Crystal; Symmetry; System; Theory; Remark; Result
Mo(110) on NiGe(210) (MnP structure); -; -; ML-r2SCAN+rVV10; this method failed a lab check; interfacial cleavage energy 3.52 J/m^2
ZrSiTe/ML ZrSe2; -; -; ML-r2SCAN+rVV10 with HSE06 band edges; this method failed a lab check; n-type Schottky barrier height 0.28 eV
cubic BaS(100)/cubic GaAs(100) interface; -; -; ML-r2SCAN+rVV10 with HSE06 band edges; -; valence band offset Ev(BaS) − Ev(GaAs) -1.90 eV
CdY2Se4; Fd-3m; (210) surface, from the bulk band edges; ML-r2SCAN+rVV10; -; valence band maximum below the vacuum level 5.62 eV
RhScO3(010) surface; No. 14; -; ML-r2SCAN; -; valence band maximum below the vacuum level 5.08 eV
amorphous P15.4Si12.9Ti2.5O69.2; -; -; ML-r2SCAN; a learned potential made the glass; zero-frequency dielectric constant 5.21
perovskite CaSnO3(010) on top of monoclinic ZrS3(001); -; -; ML-r2SCAN+rVV10; this method failed a lab check; work of separation (WoS) 0.45 J/m^2
Sc2Pt6GeSb; R-3m; -; ML-r2SCAN; -; estimated energy gap 0.00 eV
TlSbP2Se6; No. 4; -; ML-r2SCAN+rVV10; -; shear modulus G 10.5 GPa
amorphous Na44Pd40Al16 oxynitride with 29% N; -; -; ML-r2SCAN; a learned potential made the glass; zero-frequency dielectric constant 10.7
Al3ZrHf28N32; No. 38; Hf/Zr site exchange, charge: 0; ML-r2SCAN; -; close anti-site pair energy -0.54 eV
a-La2Sr2O5 in contact with InGaAs2; -; -; ML-r2SCAN with hybrid band edges; "a learned potential made the glass; this method failed a lab check"; conduction band offset Ec(La2Sr2O5) − Ec(InGaAs2) 2.27 eV